Pm-3m RuAl (110)/Pmc2_1 AlGaN2 (010) [wurtzite (10-10)] interface, lattice match 4
functional: ML-r2SCAN+rVV10 with HSE06 band edges
remark: this method failed a lab check
electron Schottky barrier: 2.2 eV

amorphous Ni62Zr38 oxide
functional: ML-r2SCAN+rVV10
remark: a learned potential made the glass
Young's modulus E: 123 GPa

Fe4V9 in R-3m, (0001) surface
functional: ML-r²SCAN
E_vac − EF: 3.9 eV

AuAlSi2 in Pn-3
functional: ML-r²SCAN
ωp: 3.2 eV

CaSbS2I in C2/m
functional: ML-r²SCAN
modulus of rigidity: 16 GPa

Li2Ca2PrYF12 in P3
functional: an ML model of an optimally tuned hybrid
remark: 4f levels left out
predicted energy band gap: 11.3 eV

VCrAlC in Cmcm
functional: ML-r²SCAN
predicted energy band gap: 0.0 eV

amorphous SiO2/HfO2 stack with an oxide layer whose cations are 75% tantalum and 25% lanthanum
functional: ML-r²SCAN
remark: a learned potential made the glass; this method failed a lab check; the HfO2 is largely crystalline
threshold-voltage change (ΔVTH): -0.26 V

H14C10N7O3 in P2221
functional: ML-r²SCAN
remark: without LO-TO splitting
maximum zone-center phonon frequency (no LO-TO splitting): 3534 cm⁻¹

amorphous As33Ga10Si6Se51
functional: ML-HSE
remark: a learned potential made the glass
predicted electronic gap not counting tail states: 2.2 eV

glassy Al0.55Si0.4Y0.05O0.746N0.636
functional: ML-r²SCAN
remark: a learned potential made the glass
zero-frequency dielectric constant: 9

Pm-3m FeRh (100)/Fddd Ag2SO4 (001) interface
functional: ML-r2SCAN+rVV10 with HSE06 band edges
remark: this method failed a lab check
electron Schottky barrier: 1.1 eV